Estimated by a model fitted to DFT

According to estimated HSE06 hybrid DFT, a substitutional F impurity at the O site adjacent to interstitial vanadium in β-Ga$_{2}$O$_{3}$ in C2/m, No. 12 has a complex binding energy (positive = bound) for neutral pair from neutral constituents of 0.14 eV. According to estimated HSE06 hybrid DFT, a vacancy of Zr next to a vacancy of Zr in monoclinic ZrO2 in P21/c has a complex binding energy (positive = bound) for Fermi level at the host's own trapped hole's level of 1.06 eV. At the surrogate HSE06 hybrid DFT level, the vacancy–Ni complex (V$_{C}$–Ni$_{i}$) in 4H-SiC shows a complex binding energy (positive = bound) for n-type limit, E$_{F}$ = E$_{c}$ of 2.42 eV. According to ML-HSE06 hybrid DFT, interstitial C next to interstitial K in HfO2 in Pca21 has a complex binding energy (positive = bound) for Fermi level at the host's own trapped hole's level of -0.4 eV. According to ML-predicted HSE06 hybrid DFT, the Cd–Fe complex (Cd$_{Al}$–Fe$_{Al}$) in α-Al$_{2}$O$_{3}$ in R-3c, No. 167 has a complex binding energy (positive = bound) for n-type limit, E$_{F}$ = E$_{c}$ of -0.67 eV. According to ML-estimated HSE06 hybrid DFT, the Sb–Sn complex (Sb$_{Al}$–Sn$_{Al}$) in wurtzite AlN has a complex binding energy (positive = bound) for E$_{F}$ = E$_{v}$ + E$_{g}$/2 of -1.09 eV. At the ML-HSE06 hybrid DFT level, a vacancy of O next to interstitial Na in alpha-quartz SiO2 in P3221 shows a complex binding energy (positive = bound) for E$_{F}$ = E$_{v}$ + E$_{g}$/2 of -0.02 eV. At the ML-estimated HSE06 hybrid DFT level, the Si–Zn complex (Si$_{Hf}$–Zn$_{Hf}$) in monoclinic ZrHfO$_{4}$ in Pc, No. 7 (ordered alloy) shows a complex binding energy (positive = bound) for neutral pair from neutral constituents of 1.11 eV. According to ML-predicted HSE06 hybrid DFT, Cl on Si's site next to Ga on Si's site in diamond cubic Si in Fd-3m has a complex binding energy (positive = bound) for (Cl$_{Si}$–Ga$_{Si}$)$^{0}$ formed from Cl$_{Si}^{+1}$ + Ga$_{Si}^{-1}$ of 1.38 eV. At the surrogate HSE06 hybrid DFT level, the N–N complex (N$_{O}$–N$_{O}$) in cubic Y$_{2}$O$_{3}$ shows a complex binding energy (positive = bound) for (N$_{O}$–N$_{O}$)$^{0}$ formed from N$_{O}^{0}$ + N$_{O}^{0}$ of 0.96 eV. According to surrogate HSE06 hybrid DFT, the As–Re complex (As$_{N}$–Re$_{Ga}$) in wurtzite GaN in P6$_{3}$mc, No. 186 has a complex binding energy (positive = bound) for neutral pair from neutral constituents of 0.59 eV. At the ML-HSE06 hybrid DFT level, Li on Ti's site next to a vacancy of Ti in anatase TiO2 in I41/amd shows a complex binding energy (positive = bound) for (Li$_{Ti}$–V$_{Ti}$)$^{-1}$ formed from Li$_{Ti}^{-1}$ + V$_{Ti}^{0}$ of 0.96 eV. At the ML-HSE06 hybrid DFT level, the Zn–Li complex (Zn$_{Ge}$–Li$_{i}$) in α-Ge shows a complex binding energy (positive = bound) for (Zn$_{Ge}$–Li$_{i}$)$^{-1}$ formed from Zn$_{Ge}^{-2}$ + Li$_{i}^{+1}$ of 0.71 eV. According to surrogate HSE06 hybrid DFT, the As–N complex (As$_{O}$–N$_{O}$) in A-La$_{2}$O$_{3}$ has a complex binding energy (positive = bound) for (As$_{O}$–N$_{O}$)$^{+2}$ formed from As$_{O}^{+2}$ + N$_{O}^{0}$ of 2.1 eV. At the ML-predicted HSE06 hybrid DFT level, the Ni–vacancy complex (Ni$_{In}$–V$_{In}$) in bixbyite In$_{2}$O$_{3}$ shows a complex binding energy (positive = bound) for (Ni$_{In}$–V$_{In}$)$^{+1}$ formed from Ni$_{In}^{+1}$ + V$_{In}^{0}$ of 1.06 eV. According to ML-estimated HSE06 hybrid DFT, the Zn–F complex (Zn$_{C}$–F$_{i}$) in cubic C in Fd-3m, No. 227 has a complex binding energy (positive = bound) for neutral pair from neutral constituents of 3.44 eV.